Estimates from a network trained on simulations for possibly hypothetical materials

Within ML-DFT (r2SCAN), a (110) slab of Ni4Si3B (P2_13) is found to have a work function Φ of 4.9 eV. Within ML-DFT (r2SCAN), La3Fe2Rh4 (P-1) is found to have a Drude plasma energy ħΩ_p of 2.3 eV. Ba2NdLiO6 (P21/c) was studied in ML-r2SCAN+rVV10, where its E_form equals -2.5 eV per atom. Within ML-DFT (r2SCAN), Sr2AgAu3 (Cm) is found to have an E_form of -0.7 eV per atom. Within ML-DFT (r2SCAN), the crystalline HfZr/a-SiO2 interface (remark: a learned potential made the glass; this method failed a lab check) is found to have a WF_eff of 3.6 eV. amorphous B47Si32Al21 oxynitride with 47% N was studied in ML-r2SCAN+rVV10 (remark: a learned potential made the glass), where its modulus of elasticity equals 116 GPa. Within ML-DFT (r2SCAN), the (001) surface of Ca3CrN3 (Cmcm) (from the bulk band edges) is found to have an ionization potential of 3.2 eV. Sn vacancy (V(Sn)) diffusion in PbSn3Te4 (Cmmm) (ion charge: 2, path: the easiest) was studied in ML-HSE06 on a learned potential's paths, where its migration barrier equals 1.3 eV. A neutral V(Zn) center in ZnAl (P4/nmm) (in the zinc-rich limit) was studied in ML-DFT (r2SCAN), where its energy of formation equals 0.3 eV. Within ML-r2SCAN+rVV10, Cu(111) on Sn-ended CaSnO3(010) (orthorhombic perovskite structure) (remark: this method failed a lab check) is found to have a reversible work per unit area to separate the interface into two free surfaces of 1.6 J/m2. Within ML-hybrid DFT (HSE06), a-S67Ge13Ga12Si8 (remark: a learned potential made the glass) is found to have a predicted bandgap without tail states of 3.0 eV. a-SnO2-Sc2O3-SiO2 (molar ratio 76:17:7) was studied in ML-r2SCAN+rVV10 (remark: a learned potential made the glass), where its E_form equals -2.3 eV per atom. The (001) surface of Hf3Ir3Ga8 (Immm) was studied in ML-DFT (r2SCAN), where its work function Φ equals 4.3 eV. Within ML-r2SCAN with HSE06 band edges, the PdSb2/ZnO(000-1) contact (remark: this method failed a lab check) is found to have an n-type Schottky barrier height of 0.8 eV. Within ML-r2SCAN+rVV10, Na4HgSb2 (R-3m) is found to have a hole effective mass of 0.9 m_e. A (10-2) slab of NbO(AsO4) (P2_1/c) was studied in ML-DFT (r2SCAN), where its E_surf equals 0.9 J/m2. Within ML-DFT (r2SCAN), the Ba3Y/a-SiO2 interface (remark: a learned potential made the glass) is found to have an unrelaxed W_sep of 3.2 J/m2. a-P60B33Mn7 was studied in ML-DFT (r2SCAN) (remark: a learned potential made the glass), where its E_form equals -0.1 eV per atom. Within ML-DFT (r2SCAN), Zr4AgAuGa2 (Pm) is found to have an elastic shear modulus of 51 GPa. Within ML-DFT (r2SCAN), SeSrO4 (Ima2) is found to have an E_form of -1.7 eV per atom. Ba4Re6O19 (Pmma) was studied in ML-DFT (r2SCAN), where its elastic shear modulus equals 85 GPa. Within ML-HSEsol, Ba2CaO2I2 (C2/m) is found to have a high-frequency relative permittivity of 3.7. Within ML-r2SCAN+rVV10, Y6Bi2Sb3Se (C2/m) is found to have a predicted energy band gap of 0.0 eV. ordered Cs0.5Na1.5O (Ibam) was studied in an ML model of an optimally tuned hybrid with spin-orbit coupling, where its predicted energy band gap equals 4.7 eV.